These notes report only estimates from a machine-learned model of what the named methods would give, not calculations or measurements. Some random noise has been added.

For Au at an interstitial site in the first coordination shell of Sb at a site normally held by Ti in anatase TiO2, the pair binding strength (energy by which the neutral pair lies below its separate neutral constituents) at the ML-predicted HSE06 level of theory is 1.6 eV.
Our ML-predicted HSE06 estimate of the pair dissociation energy (energy needed to split the neutral pair into isolated neutral defects) for the defect formed when the V_O defect captures the Zr_i defect in MgO (Fm-3m) is about 3.12 eV.
If you need the defect-defect binding energy for the Fe_i defect and Al on the Ti sublattice on neighbouring sites in anatase TiO2 (remark: all defects neutral), ML-predicted HSE06 gives about 3.45 eV.
The ML-predicted HSE06 result for the pairing energy (isolated neutral defects minus neutral pair, positive if bound) of the nearest-neighbour configuration of a vacant Se site and the Ge-on-W substitution in monolayer WSe2 is 1.9 eV.
Density functional theory with ML-predicted r2SCAN+rVV10 puts the relaxed separation work for an overlayer of Mo(110) on Nb2O5(111) (B-type pentoxide structure) with 5.0 O atoms per square nanometre at the buried interface (remark: this method failed a lab check: a work of adhesion's change between two substrates) at 1.14 J/m².
The ML-predicted HSE06 number for the sequential binding energy (energy with which the preformed neutral cluster holds one further neutral interstitial) of an extra Ni atom between lattice sites bound to a monovacancy with three In substituted in its first shell in germanium is 1.1 eV.
Method: ML-predicted r2SCAN+rVV10; property: film-substrate work of separation (including relaxation, with the impurity remaining on the surface where it is more stable); structure: the Ir(111)/baddeleyite-type ZrO2(001) interface with F at an areal density of 12.4 nm^-2 (remark: this method failed a lab check: a work of adhesion's change between two substrates); value: about 1.5 J/m².
Note that the ML-predicted HSE06 neutral binding energy (referenced to the two isolated neutral defects, positive if pairing is favoured) for a defect pair in quartz-type GeO2 with substitutional Te on the O site next to N at a site normally held by O is 0.25 eV.
Method: ML-predicted HSE06; property: defect binding energy (pair and separate parts all uncharged, positive means bound); structure: the nearest-neighbour pair of substitutional Li on the Si site and Nb at an interstitial site in silicon; value: 2.6 eV.
The ML-predicted r2SCAN+rVV10 value of the work of separation for Ti(0001) bonded to Sr-ended SrHfO3(010) (orthorhombic perovskite structure) with 1/3 ML of C in between (remark: this method failed a lab check: a work of adhesion's change between two substrates) is 1.46 J/m2.
Modelling an interstitial F atom in the interfacial region of amorphous Al2Ti2O7/Si(001) (remark: an idealized interface; a learned potential made the glass) with ML-predicted r2SCAN, one finds that the best-site segregation energy is -1.5 eV.
Question: For a pair of adjacent defects in zinc-blende ZnS comprising Pd substituting for Zn and interstitial Mo (remark: all defects neutral), what is the pairwise binding energy in ML-predicted HSE06? Answer: 2.8 eV.
Question: For the Ru(0001)-on-Si-ended La2SiO5(010) (X1 oxyorthosilicate structure) interface carrying S at 1.6 atoms per nm² (remark: this method failed a lab check: a work of adhesion's change between two substrates), what is the work of adhesion (energy per area to part the interface into relaxed surfaces, leaving the impurity where the energy is lower) in ML-predicted r2SCAN+rVV10? Answer: about 1.1 J/m2.
With exchange and correlation described by ML-predicted HSE06, the binding energy (cost of moving the two defects far apart, all species neutral) for one Cu atom in an interstitial position paired with Sn substituting for In at nearest-neighbour distance in In0.5Ga0.5As, with In and Ga in alternate (001) planes (the real alloy is mostly random) is -0.3 eV.
